Surrogate-model predictions

Crystal	System	Functional	Eb (> 0 is attractive) for (Ba_Hf-N_i)′′′ from Ba_Hf′′ + N_i′ [eV]
baddeleyite-type HfO2	N_i-Ba_Hf pair	ML-predicted HSE06	0.1